Calculated results with some random noise added

| Formula | Space group | System | Theory | Remark | Result |
|---|---|---|---|---|---|
| CuAu-I ordered In0.5Ga0.5As | P-4m2 | Sn_{In}–Be_{Ga} complex, long-range-ordered alloy | approximate HSE06 hybrid DFT | Be_Ga–Sn_In(0) can rearrange into a lower defect | binding energy for neutral defects (positive if bound) 0.56 eV |
| ordered Hf0.5Zr0.5O2 | Pc | N_{O}–C_{O} complex, long-range-ordered alloy | approximate HSE06 hybrid DFT | a level of C_O–N_O may be missing | (3−/−) CTL below the CBM 1.37 eV |
| 4H-carborundum | - | Ti_{Si}–As_{Si} complex | approximate HSE06 hybrid DFT | - | binding energy for As_{Si}^+ + Ti_{Si}^0 ⇌ (As_{Si}–Ti_{Si})^+ (positive if bound) 0.09 eV |
| baddeleyite (zirconium oxide) | - | Cl_{O}–C_{O} complex | approximate HSE06 hybrid DFT | a level of C_O–Cl_O may be missing | binding energy for neutral defects (positive if bound) 2.98 eV |
| monoclinic hafnium dioxide | P21/c | Si_{Hf}–Ca_{Hf} complex | approximate HSE06 hybrid DFT | the host may rearrange around Ca_Hf–Si_Hf(+1); a lower state of Ca_Hf–Si_Hf(+1) may be missing; the host may rearrange around Ca_Hf–Si_Hf(0) | (0/+) CTL above the VBM 0.3 eV |
| theta-aluminium oxide | - | v_{Al}–F_{O} complex | approximate HSE06 hybrid DFT | - | binding energy for F_{O}^+ + v_{Al}^2- ⇌ (F_{O}–v_{Al})^- (positive if bound) 2.2 eV |
| zinc-blende indium(III) phosphide | - | v_{In}–Mg_{In} complex | approximate HSE06 hybrid DFT | Mg_In–v_In can rearrange into a lower defect; v_In can rearrange into a lower defect | binding energy for Mg_{In}^- + v_{In}^2- ⇌ (Mg_{In}–v_{In})^3- (positive if bound) -0.41 eV |
| h-boron nitride | - | Be_{B}–B_{N} complex | approximate HSE06 hybrid DFT | - | binding energy for E_F at midgap (positive if bound) 0.24 eV |
| beta-trisilicon tetranitride | P63/m | Ge_{Si}–C_{N} complex | approximate HSE06 hybrid DFT | - | binding energy for neutral defects (positive if bound) 0.58 eV |
| zinc-blende gallium(III) antimonide | - | diffusion of Ga-site Si via Ga vacancies, q = -2 | approximate HSE06 hybrid DFT | - | 3D migration barrier 2.51 eV |
| wurtzite gallium(III) nitride | - | v_{N}–C_{N} complex | approximate HSE06 hybrid DFT | - | binding energy for C_{N}^0 + v_{N}^2+ ⇌ (C_{N}–v_{N})^2+ (positive if bound) 1.24 eV |
| alpha-quartz silicon dioxide | P3221 | Li_{i}–v_{Si} complex | approximate HSE06 hybrid DFT | the host may rearrange around v_Si–Li_i(0) | binding energy for neutral defects (positive if bound) 5.14 eV |
| β-gallia | - | Li_{Ga}–Li_{Ga} complex | approximate HSE06 hybrid DFT | Li_Ga–Li_Ga(-4) may not be converged | (4−/3−) CTL above the VBM 3.19 eV |
| ZB gallium(III) arsenide | - | C_{As}–As_{Ga} complex | approximate HSE06 hybrid DFT | - | binding energy for As_{Ga}^+ + C_{As}^- ⇌ (As_{Ga}–C_{As})^0 (positive if bound) 0.03 eV |
| InGaZnO4 | P2/m | Fe migration by the interstitial mechanism, ordered crystalline, charge +2, unpaired electrons: 4 | approximate HSE06 hybrid DFT | - | migration barrier along [0 1 0] 0.69 eV |
| c-boron monoarsenide | - | Si_{B}–Be_{B} complex | approximate HSE06 hybrid DFT | - | binding energy for E_F at the VBM (positive if bound) 0.61 eV |
| elemental silicon-I | - | As_{Si}–Al_{Si} complex | approximate HSE06 hybrid DFT | - | binding energy for Al_{Si}^- + As_{Si}^+ ⇌ (Al_{Si}–As_{Si})^0 (positive if bound) 0.85 eV |
| rock-salt magnesia | - | diffusion of O-site N via O vacancies, q = +1 | approximate r2SCAN meta-GGA | - | 3D migration barrier 2.09 eV |
| CaF2 | Fm-3m | O on F's site next to interstitial H | approximate HSE06 hybrid DFT | - | binding energy for E_F at the CBM (positive if bound) -0.37 eV |
| wurtzite zinc(II) oxide | - | diffusion of Zn-site Cd via Zn vacancies, q = -2 | approximate r2SCAN meta-GGA | - | 3D migration barrier 0.54 eV |
| wurtzite aluminium nitride | - | Li_{Al}–Li_{Al} complex | approximate HSE06 hybrid DFT | Li_Al–Li_Al can rearrange into a lower defect | (2−/−) CTL above the VBM 1.51 eV |
| zinc-blende gallium(III) phosphide | - | Mn hopping between interstitial positions, q = +2, unpaired electrons: 5 | approximate HSE06 hybrid DFT | - | 3D migration barrier 1.3 eV |
| orthorhombic nickel monosilicide | - | diffusion of Ni-site Zn via Ni vacancies | approximate r2SCAN meta-GGA | - | migration barrier along [0 1 0] 2.65 eV |
| ZnSe | F-43m | Be migration by the vacancy mechanism, zinc-blende, on Zn's site, paired with a vacancy of Zn, charge -2 | approximate r2SCAN meta-GGA | - | 3D migration barrier 1.44 eV |